Estimates, from a fitted model

Columns: ML-estimated atomic volume [Å³]; ML-estimated heat of formation [eV/atom]
SrHgGeTe4 is 33.0, -0.63
Mg2V2S7 is 20.7, -1.07
Tb8As3 is 26.8, -0.92
Sr2MnAlN6 is 13.53, -0.68
Cu2SmBi is 20.2, -0.48
Rb2SnGe2S9 is 27.1, -0.73
Al3.9CdP0.1H4O6F4 is 9.48, -2.64
Mn3Se4 is 20.8, -0.67
Yb4Al6Rh7 is 16.96, -0.91
GeN4O12 is 13.55, -0.42
Ti2Mo4Ru2LiO17 is 11.60, -2.11
CdCeTe2O6F is 15.46, -2.09
AlH12In4N is 13.70, 0.02
Sc0.31Hf0.69Ni2 is 13.81, -0.54
CsLa(TeO4)2 is 16.06, -1.93
Co2CuSe4 is 17.50, -0.38